Surrogate-model predictions

Within estimated HSE06, a defect pair of O incorporated on the F sublattice and Sc incorporated on the Ca sublattice in calcium fluoride (space group Fm-3m, no. 225) is found to have a pair binding energy for neutral pair from neutral constituents (energy cost of separating the pair) of 5.16 eV.
A defect pair of Ga incorporated on the Si sublattice and a K interstitial defect in sinoite (disilicon dinitride oxide) was studied in surrogate HSE06, where its pair binding energy for Fermi energy at the conduction band edge (energy cost of separating the pair) equals 0.07 eV.
Within ML-predicted HSE06, a defect pair of Ga incorporated on the P sublattice and N incorporated on the P sublattice in indium phosphide is found to have a pair binding energy for Ga(P) (q = -2) + N(P) (q = 0) ⇌ (Ga(P)–N(P)) (q = -2) (energy cost of separating the pair) of 0.19 eV.
Within ML-HSE06, a defect pair of C incorporated on the Mg sublattice and S incorporated on the O sublattice in magnesium oxide is found to have a pair binding energy for C(Mg) (q = -2) + S(O) (q = 0) ⇌ (C(Mg)–S(O)) (q = -2) (energy cost of separating the pair) of 2.01 eV.
Within ML-estimated HSE06, a defect pair of Hf incorporated on the Ge sublattice and La incorporated on the Ge sublattice in hexagonal germanium dioxide is found to have a pair binding energy for Fermi level at the host's own trapped hole's level (energy cost of separating the pair) of 0.38 eV.
A defect pair of Ge incorporated on the Ga sublattice and P incorporated on the As sublattice in gallium arsenide was studied in ML-estimated HSE06, where its pair binding energy for neutral pair from neutral constituents (energy cost of separating the pair) equals -0.02 eV.
Within surrogate HSE06, a defect pair of Ag incorporated on the Ga sublattice and N incorporated on the O sublattice in monoclinic gallium oxide is found to have a pair binding energy for Ag(Ga) (q = 0) + N(O) (q = +2) ⇌ (Ag(Ga)–N(O)) (q = +2) (energy cost of separating the pair) of 2.56 eV.
Within ML-predicted HSE06, a defect pair of Sb incorporated on the Si sublattice and Sc incorporated on the Si sublattice in beta-silicon nitride is found to have a pair binding energy for Fermi energy at the valence band edge (energy cost of separating the pair) of 0.23 eV.
A defect pair of a substitutional In atom and a Mn interstitial defect in diamond (carbon) was studied in ML-predicted HSE06, where its pair binding energy for In(C) (q = -1) + Mn(i) (q = +2) ⇌ (In(C)–Mn(i)) (q = +1) (energy cost of separating the pair) equals 3.41 eV.
Within ML-predicted HSE06, a defect pair of W incorporated on the In sublattice and a Co interstitial defect in bixbyite indium oxide (space group Ia-3, no. 206) is found to have a pair binding energy for W(In) (q = +3) + Co(i) (q = +2) ⇌ (W(In)–Co(i)) (q = +5) (energy cost of separating the pair) of -2.02 eV.
A defect pair of Sc incorporated on the Ce sublattice and a N interstitial defect in cubic ceria was studied in estimated HSE06, where its pair binding energy for Sc(Ce) (q = -1) + N(i) (q = +5) ⇌ (Sc(Ce)–N(i)) (q = +4) (energy cost of separating the pair) equals 1.92 eV.
A defect pair of N incorporated on the O sublattice and a Si monovacancy in α-quartz silica was studied in ML-predicted HSE06, where its pair binding energy for N(O) (q = 0) + V(Si) (q = 0) ⇌ (N(O)–V(Si)) (q = 0) (energy cost of separating the pair) equals 3.3 eV.
Within estimated HSE06, a defect pair of a substitutional Te atom and a vanadium interstitial defect in silicon is found to have a pair binding energy for Te(Si) (q = 0) + vanadium(i) (q = 0) ⇌ (Te(Si)–vanadium(i)) (q = 0) (energy cost of separating the pair) of 0.98 eV.
A defect pair of In incorporated on the Sn sublattice and Y incorporated on the Sn sublattice in alpha-tin monoxide (space group P4/nmm, no. 129) was studied in ML-HSE06, where its pair binding energy for In(Sn) (q = -1) + Y(Sn) (q = +1) ⇌ (In(Sn)–Y(Sn)) (q = 0) (energy cost of separating the pair) equals 0.24 eV.
A defect pair of Sc incorporated on the Hf sublattice and a F interstitial defect in ordered Hf0.5Zr0.5O2 (space group Pc, no. 7) (ordered alloy phase) was studied in estimated HSE06, where its pair binding energy for neutral pair from neutral constituents (energy cost of separating the pair) equals 0.97 eV.
Within surrogate HSE06, a defect pair of a Si-on-C antisite defect and a K interstitial defect in 4H-silicon carbide (space group P6_3mc, no. 186) is found to have a pair binding energy for neutral pair from neutral constituents (energy cost of separating the pair) of 0.26 eV.
A defect pair of C incorporated on the O sublattice and Zn incorporated on the Sn sublattice in rutile tin dioxide (space group P4_2/mnm, no. 136) was studied in ML-HSE06, where its pair binding energy for C(O) (q = +4) + Zn(Sn) (q = -2) ⇌ (C(O)–Zn(Sn)) (q = +2) (energy cost of separating the pair) equals 4.84 eV.
A defect pair of Ge incorporated on the Zn sublattice and Nb incorporated on the Zn sublattice in zinc oxide was studied in ML-predicted HSE06, where its pair binding energy for Ge(Zn) (q = 0) + Nb(Zn) (q = +1) ⇌ (Ge(Zn)–Nb(Zn)) (q = +1) (energy cost of separating the pair) equals 0.29 eV.
Within ML-HSE06, a defect pair of Cl incorporated on the N sublattice and a K interstitial defect in aluminum nitride is found to have a pair binding energy for Cl(N) (q = 0) + K(i) (q = +1) + e⁻ ⇌ (Cl(N)–K(i)) (q = 0) (energy cost of separating the pair) of 0.94 eV.
A defect pair of Al incorporated on the Hf sublattice and Re incorporated on the Hf sublattice in polar orthorhombic hafnium oxide (space group Pca2_1, no. 29) was studied in estimated HSE06, where its pair binding energy for Fermi energy at mid-gap (energy cost of separating the pair) equals 0.3 eV.
Within surrogate HSE06, a defect pair of Si incorporated on the W sublattice and a native S interstitial in 2H-tungsten disulfide is found to have a pair binding energy for neutral pair from neutral constituents (energy cost of separating the pair) of 0.73 eV.
Within ML-predicted HSE06, a defect pair of a Cl interstitial defect and a K interstitial defect in gallium nitride is found to have a pair binding energy for neutral pair from neutral constituents (energy cost of separating the pair) of 1.45 eV.
Sr on Hf's site next to a vacancy of O in HfSiO4 (space group I41/amd) was studied in ML-HSE06, where its pair binding energy for Fermi energy at the conduction band edge (energy cost of separating the pair) equals -1.81 eV.
Within ML-HSE06, a defect pair of Mn incorporated on the Y sublattice and Ta incorporated on the Y sublattice in cubic yttrium oxide (space group Ia-3, no. 206) is found to have a pair binding energy for Mn(Y) (q = +2) + Ta(Y) (q = +2) ⇌ (Mn(Y)–Ta(Y)) (q = +4) (energy cost of separating the pair) of -0.68 eV.
Within surrogate HSE06, a defect pair of Mo incorporated on the Al sublattice and a Cu interstitial defect in alpha-alumina is found to have a pair binding energy for neutral pair from neutral constituents (energy cost of separating the pair) of 2.82 eV.
A defect pair of Hf incorporated on the Si sublattice and a Zr monovacancy in zircon-type ZrSiO4 was studied in ML-HSE06, where its pair binding energy for neutral pair from neutral constituents (energy cost of separating the pair) equals 1.11 eV.
Within ML-predicted HSE06, a defect pair of Se incorporated on the S sublattice and Si incorporated on the Mo sublattice in molybdenite (molybdenum disulfide) (space group P6_3/mmc, no. 194) is found to have a pair binding energy for Se(S) (q = 0) + Si(Mo) (q = -1) ⇌ (Se(S)–Si(Mo)) (q = -1) (energy cost of separating the pair) of 0 eV.
A defect pair of Ga incorporated on the Si sublattice and a C interstitial defect in zinc-blende Si0.5Ge0.5 (ordered alloy phase) was studied in ML-predicted HSE06, where its pair binding energy for Fermi energy at the valence band edge (energy cost of separating the pair) equals 0.63 eV.
A defect pair of La incorporated on the Zr sublattice and W incorporated on the Zr sublattice in monoclinic zirconia (space group P2_1/c, no. 14) was studied in ML-estimated HSE06, where its pair binding energy for neutral pair from neutral constituents (energy cost of separating the pair) equals 3.19 eV.
A defect pair of Al incorporated on the Ti sublattice and Fe incorporated on the Sr sublattice in tetragonal strontium titanate (space group I4/mcm, no. 140) was studied in ML-predicted HSE06, where its pair binding energy for Al(Ti) (q = -1) + Fe(Sr) (q = -1) ⇌ (Al(Ti)–Fe(Sr)) (q = -2) (energy cost of separating the pair) equals -0.08 eV.
A defect pair of Fe incorporated on the Zn sublattice and Sn incorporated on the In sublattice in IGZO (space group P2/m, no. 10) (ordered alloy phase) was studied in ML-estimated HSE06, where its pair binding energy for Fermi energy at the conduction band edge (energy cost of separating the pair) equals 0 eV.
Within estimated HSE06, a defect pair of Sb incorporated on the B sublattice and a B monovacancy in cubic boron arsenide is found to have a pair binding energy for Fermi energy at the valence band edge (energy cost of separating the pair) of 1.02 eV.